Estimates for ideal, clean interfaces

compound & functional & remark & ideal work of separation [J/m2] \\
\hline
P21212 Pd7Se4(100) on I41/amd Mg2NF(101) & ML-estimated r²SCAN+rVV10 & this method failed a lab check: work of separation & 1.26 \\
CuS(0001)/Ti$_2$O$_3$(11$\bar{2}$0) junction & ML-estimated r²SCAN+rVV10 & - & 1.15 \\
Tl(10$\bar{1}$0)/Hf$_2$Ge(101) junction & ML-estimated r²SCAN+rVV10 & - & 1.65 \\
ErAs(100)/SrMg(100) junction & ML-estimated r²SCAN+rVV10 & - & 1.45 \\
CaSe(100)/CsPbCl$_3$(100) junction & ML-estimated r²SCAN+rVV10 & - & 0.6 \\
Fd-3m LaPt2(111) on P6222 NbGe2(0001) & ML-estimated r²SCAN+rVV10 & - & 2.83 \\
Rb$_2$Te(110)/Ba$_2$CaWO$_6$(112) junction & ML-estimated r²SCAN+rVV10 & - & 1.11 \\
Pm-3m ErMg(110) on P-3m1 TiTe2(0001) & ML-estimated r²SCAN+rVV10 & - & 1.71 \\
NaI(100)/tetragonal GeO$_2$(100) junction & ML-estimated r²SCAN+rVV10 & - & 0.32 \\
Pbcn Mo2C(101) on P63/mmc Ho(0001) & ML-estimated r²SCAN+rVV10 & - & 3.97 \\
P4/mmm SrNb4O6(001) on Pm-3m ScAl3(111) & ML-estimated r²SCAN+rVV10 & - & 1.23 \\
α-W(100)/Mo$_3$B$_2$(100) junction & ML-estimated r²SCAN+rVV10 & - & 7.16 \\